{"compound": "monoclinic Cs7Na7O12Ta2", "space_group": "P21/c, no. 14", "system": "evaluated at temperature T = 300 K", "method": "ML-r2SCAN", "isotopically pure lattice thermal conductivity [W/(m K)]": 0.71}
{"compound": "triclinic Cu2HgSi3Te11WZn4", "space_group": "P-1, no. 2", "method": "ML-r2SCAN", "mean lattice thermal conductivity with one isotope of each element at 300 K by the Boltzmann equation in r2SCAN [W/(m K)]": 1.43}
{"compound": "KNa3Mg2Si2S8", "space_group": "P2", "system": "temperature: 300", "method": "ML-r2SCAN", "mean lattice thermal conductivity with one isotope of each element at 300 K by the Boltzmann equation in r2SCAN [W/(m K)]": 0.70}
{"compound": "trigonal AlO18Sn4TaTi3", "space_group": "P-31c, no. 163", "system": "evaluated at temperature T = 300 K", "method": "ML-r2SCAN", "isotopically pure lattice thermal conductivity [W/(m K)]": 9.6}
{"compound": "orthorhombic Al3In2O12Y3", "space_group": "Pmm2, no. 25", "system": "evaluated at temperature T = 300 K", "method": "ML-r²SCAN+U", "isotopically pure lattice thermal conductivity [W/(m K)]": 5.8}
{"compound": "rhombohedral MoO6VY2", "space_group": "R3, no. 146", "system": "evaluated at temperature T = 300 K", "method": "ML-r²SCAN+U", "isotopically pure lattice thermal conductivity [W/(m K)]": 9.2}
{"compound": "monoclinic CuO5Se2", "space_group": "C2/c, no. 15", "system": "evaluated at temperature T = 300 K", "method": "ML-r²SCAN+rVV10", "isotopically pure lattice thermal conductivity [W/(m K)]": 2.24}
{"compound": "monoclinic CuHgO8Pu2", "space_group": "Pm, no. 6", "system": "evaluated at temperature T = 300 K", "method": "ML-r2SCAN", "isotopically pure lattice thermal conductivity [W/(m K)]": 2.93}
{"compound": "triclinic NiO8P2Te", "space_group": "P-1, no. 2", "system": "evaluated at temperature T = 300 K", "method": "ML-r²SCAN+U", "isotopically pure lattice thermal conductivity [W/(m K)]": 2.61}
{"compound": "orthorhombic AlBeGeNO3", "space_group": "Pca21, no. 29", "method": "ML-r2SCAN", "mean lattice thermal conductivity with one isotope of each element at 300 K by the Boltzmann equation in r2SCAN [W/(m K)]": 26.4}
{"compound": "monoclinic H2O13Ti6", "space_group": "C2/m, no. 12", "system": "evaluated at temperature T = 300 K", "method": "ML-r2SCAN", "isotopically pure lattice thermal conductivity [W/(m K)]": 5.0}
{"compound": "monoclinic InN3SnZn", "space_group": "P21, no. 4", "system": "temperature: 300", "method": "ML-r2SCAN", "mean lattice thermal conductivity with one isotope of each element at 300 K by the Boltzmann equation in r2SCAN [W/(m K)]": 41}
{"compound": "CsInSb4", "space_group": "C2", "system": "temperature: 300", "method": "ML-r²SCAN+rVV10", "mean lattice thermal conductivity with one isotope of each element at 300 K by the Boltzmann equation in r2SCAN [W/(m K)]": 0.84}
{"compound": "orthorhombic B3O6Sc", "space_group": "Ibam, no. 72", "method": "ML-r2SCAN", "mean lattice thermal conductivity with one isotope of each element at 300 K by the Boltzmann equation in r2SCAN [W/(m K)]": 7.0}
{"compound": "BaZrGe3O9", "space_group": "P-6c2", "system": "at 300 K", "method": "ML-r2SCAN", "isotopically pure lattice thermal conductivity [W/(m K)]": 2.14}
{"compound": "orthorhombic Ba2MnSe3", "space_group": "Pnma, no. 62", "system": "evaluated at temperature T = 300 K", "method": "ML-r²SCAN+rVV10", "isotopically pure lattice thermal conductivity [W/(m K)]": 1.97}
{"compound": "rhombohedral MgSc4Se11Sr4", "space_group": "R3, no. 146", "system": "temperature: 300", "method": "ML-r2SCAN", "mean lattice thermal conductivity with one isotope of each element at 300 K by the Boltzmann equation in r2SCAN [W/(m K)]": 1.26}
{"compound": "Ce3ZnGaS7", "space_group": "P63", "system": "at 300 K", "method": "ML-r2SCAN", "isotopically pure lattice thermal conductivity [W/(m K)]": 1.60}
{"compound": "monoclinic Mg7Mo16NiO32", "space_group": "C2, no. 5", "system": "evaluated at temperature T = 300 K", "method": "ML-r²SCAN+U", "isotopically pure lattice thermal conductivity [W/(m K)]": 13.2}
{"compound": "SrAl2CdGeO7", "space_group": "P21/c", "method": "ML-r2SCAN", "mean lattice thermal conductivity with one isotope of each element at 300 K by the Boltzmann equation in r2SCAN [W/(m K)]": 1.99}
{"compound": "orthorhombic GaInSr2Te5", "space_group": "Cmc21, no. 36", "method": "ML-r²SCAN+rVV10", "mean lattice thermal conductivity with one isotope of each element at 300 K by the Boltzmann equation in r2SCAN [W/(m K)]": 0.76}
{"compound": "FrTl3Sn4Se6", "space_group": "P-1", "method": "ML-r²SCAN+rVV10", "mean lattice thermal conductivity with one isotope of each element at 300 K by the Boltzmann equation in r2SCAN [W/(m K)]": 0.36}
{"compound": "orthorhombic F6MnZn", "space_group": "Amm2, no. 38", "system": "evaluated at temperature T = 300 K", "method": "ML-r²SCAN+U", "isotopically pure lattice thermal conductivity [W/(m K)]": 3.8}
{"compound": "trigonal Al2Bi4Te9", "space_group": "P-3c1, no. 165", "method": "ML-r²SCAN+rVV10", "mean lattice thermal conductivity with one isotope of each element at 300 K by the Boltzmann equation in r2SCAN [W/(m K)]": 0.78}